Surrogate-model predictions

At the surrogate HSE06 hybrid DFT level, As on Hf's site next to Ta on Hf's site in monoclinic HfO2 (space group P21/c) (remark: shallow levels aren't counted) shows a charge-state transition level (0/2-) referenced to the VBM of 4.6 eV.